Machine-learning estimates, not calculations

ZnTe (space group F-43m), interstitial H next to interstitial Na; ML-HSE; binding energy (positive if they attract) (H_i(-1) + Na_i(+1) → H_i–Na_i(0)) 0.65 eV